Surrogate-model predictions

Calculations on an interstitial O atom with substitutional As on the O site as its nearest neighbour in monoclinic HfO2 [P21/c] with ML-estimated HSE06 yield a binding energy with the Fermi level at the host's own trapped hole's level of 0.17 eV.